These calculated values have been blurred a little, so none is exact

HfO₂ (space group Pca2₁), complex of a F-for-O substitution and a C-for-O substitution by approximate HSE06 (remark: the host may rearrange around C_O–F_O(+5); C_O–F_O(+5) may not be converged; the host may rearrange around C_O(+4)) → complex binding energy (energy cost of separating the pair) for (C_O–F_O)⁺⁵ formed from C_O⁺⁴ + F_O⁺¹ -0.58 eV